Surrogate-model predictions

crystal; symmetry; system; theory; result
monoclinic HfO2; P21/c; Lu on Hf's site next to interstitial Co; estimated DFT-HSE06; complex binding energy (positive means attraction) for Lu_Hf[−] + Co_i[−] → (Lu_Hf-Co_i)[2−] 0.02 eV
monoclinic ZrO2; P2_1/c, monoclinic; As_Zr–B_Zr complex; ML-DFT-HSE06; complex binding energy (positive means attraction) for As_Zr[+] + B_Zr[2+] → (As_Zr-B_Zr)[3+] 0.52 eV
quartz (SiO2); P3_221, trigonal; P_Si–Te_O complex; ML-predicted DFT-HSE06; complex binding energy (positive means attraction) for P_Si[+] + Te_O[2+] → (P_Si-Te_O)[3+] -1.33 eV
Si; -; N_i–Na_i complex; ML-estimated DFT-HSE06; complex binding energy (positive means attraction) for p-type limit, EF = Ev 0.16 eV
α-Al2O3; R-3c, rhombohedral; Be_Al–Al_i complex; ML-estimated DFT-HSE06; complex binding energy (positive means attraction) for Be_Al[−] + Al_i[3+] → (Be_Al-Al_i)[2+] 2.95 eV
rutile GeO2; -; Mn_Ge–Sn_Ge complex; surrogate DFT-HSE06; complex binding energy (positive means attraction) for Mn_Ge[2+] + Sn_Ge[0] → (Mn_Ge-Sn_Ge)[2+] 0.07 eV
4H-SiC; -; Al_Si–F_C complex; ML-DFT-HSE06; complex binding energy (positive means attraction) for Al_Si[−] + F_C[+] → (Al_Si-F_C)[0] 1.39 eV
alpha-SnO; P4/nmm; In on Sn's site next to Sc on Sn's site; surrogate DFT-HSE06; complex binding energy (positive means attraction) for neutral defects 0.82 eV
GaN; -; La_Ga–Ni_i complex; estimated DFT-HSE06; complex binding energy (positive means attraction) for EF = Ev + Eg/2 0.25 eV
cubic diamond (C); -; B_C–O_i complex; ML-estimated DFT-HSE06; complex binding energy (positive means attraction) for B_C[−] + O_i[0] → (B_C-O_i)[−] 0.28 eV
2H-WS2; P63/mmc; Ga on W's site next to Re on W's site; estimated DFT-HSE06; complex binding energy (positive means attraction) for neutral defects 1.47 eV
InGaZnO4; P2/m, monoclinic; Be_Ga–Zr_In complex, an ordered alloy; ML-predicted DFT-HSE06; complex binding energy (positive means attraction) for Be_Ga[−] + Zr_In[+] → (Be_Ga-Zr_In)[0] 0.4 eV